# Estimates from a network trained on simulations for real and hypothetical materials

* La2Ti2RhAu3 (space group Pnma): ML-r2SCAN meta-GGA bulk modulus 97 GPa
* I solute in Ni at 700 K: ML-r2SCAN meta-GGA free energy of segregation to grain boundaries -1.31 eV
* tellurium(VI) oxide (space group Ama2, No. 40): ML-r²SCAN+rVV10 mean electron effective mass 0.42 m_e
* NaBiSiS4 (space group P4/nnc), S vacancy, in the growth that favours it most: ML-r²SCAN with HSE06 band edges (remark: further charges may be stable) formation energy with Fermi level in mid gap 0.68 eV
* film of fcc Cu(111) on orthorhombic BaBr2(100), coincidence cell 2: ML-r²SCAN+rVV10 with HSE06 band edges (remark: this method failed a lab check) electron barrier 1.99 eV
* Ag2MgSnTe4 (space group I-42m, No. 121), (001) slab: ML-r²SCAN+rVV10 ionization energy 5.22 eV
* NiRu3Ga4 (space group Pmmm): ML-r²SCAN+rVV10 estimated band gap 0.00 eV
* Pt(100)/1L-TiS3 contact: ML-r²SCAN+rVV10 with HSE06 band edges (remark: this method failed a lab check) electron barrier 0.18 eV
* CuAu(101) on top of W-terminated WC(0001): ML-r²SCAN+rVV10 (remark: this method failed a lab check) work of separation 3.90 J/m²
* K3Bi4B7O16 (space group P3_112, No. 151): ML-r2SCAN meta-GGA mean electron effective mass 0.67 m_e
* Sb(0001) on HfGeO4(112) (scheelite structure): ML-r²SCAN+rVV10 with HSE06 band edges electron barrier 2.83 eV
* Tl2LaYS4 (space group P2/m): ML-r2SCAN meta-GGA electronic permittivity by r2SCAN 6.51
* MoIr on top of 4H-SiC(0001): ML-r2SCAN meta-GGA interface energy 1.18 J/m²
* Rb2GeAs2 (space group Ibam, No. 72): ML-r²SCAN and r²SCAN+rVV10 electronic permittivity 5.83
* amorphous 88.9TiO2-6.7Bi2O3-4.4Nb2O5 (mol%): ML-r²SCAN+rVV10 (remark: a learned potential made the glass) Young's modulus 109 GPa
* GaAu2Si2 (space group P4/mmm, No. 123): ML-r2SCAN meta-GGA estimated band gap 0.00 eV
* amorphous Sr44Fe44Ta12 oxide: ML-r2SCAN meta-GGA (remark: a learned potential made the glass) static dielectric constant 13.7
* Cd2FeI6 (space group P-31m, No. 162), (10-10) slab: ML-r²SCAN+rVV10 ionization energy 5.82 eV
* GeAs2O4 (space group P2_1/c, No. 14), (11-1) slab: an ML model of the study of adsorption in HSE06 (starting from r²SCAN's structures) adsorption energy of F by HSE06 0.94 eV
* DyLuFe4Cu10O14 (space group R-3m, No. 166): ML-r2SCAN meta-GGA bulk modulus 137 GPa
* KMn2Tl3F8 (space group I4/mmm, No. 139): ML-r²SCAN+U bulk modulus 47.1 GPa
* Mg2ZnSeTe2 (space group Cmc21), (110) surface: ML-r²SCAN+rVV10 surface energy 0.43 J/m2
* NiSn(BO3)2 (space group P-1, No. 2): ML-r²SCAN+U hole mass 5.1 m_e
* GeSn (6.25% Sn)–Al0.6875Ga0.3125As0.6875P0.3125 heterointerface (substrate: GaAs(001)): ML-HSE06 + spin-orbit coupling (remark: this method failed a lab check) hole barrier from the first layer into the second 1.27 eV
* beryllium diphosphate (space group Imma, No. 74): ML-r²SCAN, quasi-harmonic to first order mean linear thermal expansion at 300 K by r2SCAN 3.5 10⁻⁶/K
* Zr2NS (space group P6_3/mmc, No. 194), (0001) slab: ML-r2SCAN meta-GGA work function 5.02 eV
* amorphous Si54Te16Se30: ML-r²SCAN+rVV10 (remark: a learned potential made the glass) density 3.47 g/cm³
* Ba6SrCuSn8O24 (space group Pmm2, No. 25): ML-HSE06 hybrid DFT estimated band gap 2.47 eV
* Zn3MnSe4 (space group I-42m), (102) surface, from the bulk band edges: ML-r2SCAN meta-GGA ionization energy 5.90 eV
* SrNdMgPoO6 (space group Pc, No. 7): ML-r²SCAN+rVV10 (remark: 4f levels left out) estimated band gap 0.30 eV
* Sc2CuSb4 (space group P-4m2, No. 115), (111) slab: ML-r2SCAN meta-GGA work function 4.49 eV
* rhombohedral RbSmO2(10-14) on SiO2(001) (I-42d): ML-r²SCAN+rVV10 with HSE06 band edges (remark: 4f levels left out) valence offset (film less substrate) 3.14 eV